Formula & Symmetry & Functional & Result \\
\hline
GaAsSeS$_3$ & P1 & ML-r2SCAN & average linear thermal expansion coefficient at 300 K 12.7 ×10⁻⁶ K⁻¹ \\
Mn2Ir3Al & Im-3m & ML-r2SCAN, quasi-harmonic to first order & average linear CTE at 300 K (r2SCAN) 8.0 ×10⁻⁶ K⁻¹ \\